| Formula | Theory | Remark | Mean coordination of the cations |
|---|---|---|---|
| amorphous Ti62La29Ag9 oxide | ML-r2SCAN+rVV10 | a learned potential made the glass | 6.19 |
| melt-quenched amorphous Si0.48Hf0.36B0.1P0.06O1.98 | ML-r2SCAN+rVV10 | a learned potential made the glass | 4.55 |
| amorphous Zn35Ga31S24Zr10 oxide | ML-r2SCAN+rVV10 | a learned potential made the glass | 4.47 |
| amorphous Ti66Sr21Y7Si6 oxide | ML-r2SCAN+rVV10 | a learned potential made the glass | 5.96 |
| melt-quenched amorphous W0.51Y0.18B0.18Al0.13O2.27 | ML-r2SCAN+rVV10 | a learned potential made the glass | 4.97 |
| melt-quenched amorphous Te0.52Si0.35La0.13O1.94 | ML-r2SCAN+rVV10 | a learned potential made the glass | 4.44 |
| melt-quenched amorphous Si0.57P0.19Bi0.17B0.07O1.98 | ML-r2SCAN+rVV10 | a learned potential made the glass | 4.10 |
| amorphous Si51Al44B5 oxide | ML-r2SCAN+rVV10 | a learned potential made the glass | 4.08 |
| amorphous Si56Hf44 oxide | ML-r2SCAN+rVV10 | a learned potential made the glass | 4.82 |
| melt-quenched amorphous HfTiOx (Hf:Ti = 78:22) | ML-r2SCAN+rVV10 | a learned potential made the glass | 6.29 |
| amorphous Ni67Zr23Ti10 oxide | ML-r2SCAN+rVV10 | a learned potential made the glass | 5.29 |
| amorphous Al37Nb27B22Se14 oxynitride with 32% N | ML-r2SCAN+rVV10 | a learned potential made the glass | 4.37 |
| amorphous Ni47Y29Hf24 oxide | ML-r2SCAN+rVV10 | a learned potential made the glass | 5.66 |
| melt-quenched amorphous SnInGaOx (Sn:In:Ga = 54:35:11) | ML-r2SCAN+rVV10 | a learned potential made the glass | 5.70 |
| amorphous Ti48Nb41Ta11 oxide | ML-r2SCAN+rVV10 | a learned potential made the glass | 5.61 |
| melt-quenched amorphous TeGeOx (Te:Ge = 81:19) | ML-r2SCAN+rVV10 | a learned potential made the glass | 4.17 |
| melt-quenched amorphous Si0.61Te0.27Sr0.12O1.88 | ML-r2SCAN+rVV10 | a learned potential made the glass | 4.36 |
| melt-quenched amorphous Ca0.42Si0.3Al0.28O1.44 | ML-r2SCAN+rVV10 | a learned potential made the glass | 4.93 |
| amorphous Al66Ti24Si10 oxide | ML-r2SCAN+rVV10 | a learned potential made the glass | 4.78 |
| melt-quenched amorphous InZnOx (In:Zn = 59:41) | ML-r2SCAN+rVV10 | a learned potential made the glass | 5.01 |
| melt-quenched amorphous titanium magnesium oxynitride (Ti0.95Mg0.05O1.254N0.464) | ML-r2SCAN+rVV10 | a learned potential made the glass | 5.39 |
| amorphous Si36Ta31Ge23Nb10 oxide | ML-r2SCAN+rVV10 | a learned potential made the glass | 4.57 |
| amorphous Hf61Ti35Ta4 oxide | ML-r2SCAN+rVV10 | a learned potential made the glass | 6.17 |
| amorphous Si86Ca14 oxynitride with 42% N | ML-r2SCAN+rVV10 | a learned potential made the glass | 4.28 |